Estimates, from a fitted model

Ta2Ga2Sb2O13 / ML-estimated high-frequency dielectric constant / 4.20